Estimated by a model fitted to DFT

bixbyite In2O3 (Ia-3), Fe_In-Li_i complex | ML-predicted HSE06 | binding energy in the neutral charge state: 0.82 eV
monoclinic HfO2, Cd on Hf's site next to Mn on Hf's site | ML-HSE06 | energy gain upon Cd_Hf(0) + Mn_Hf(+1) → Cd_Hf–Mn_Hf(+1): 0.56 eV
rhombohedral perovskite LaAlO3, Zn-on-La substitution adjacent to the Y-on-Al substitution | estimated HSE06 | energy lowering upon pairing, Y_Al(0) + Zn_La(0) → Y_Al–Zn_La(0): 0.71 eV
diamond cubic Si, palladium at a silicon site paired with a Te_Si substitution | ML-HSE06 | binding energy (positive if they attract) (Pd_Si(-1) + Te_Si(+1) → Pd_Si–Te_Si(0)): 1.5 eV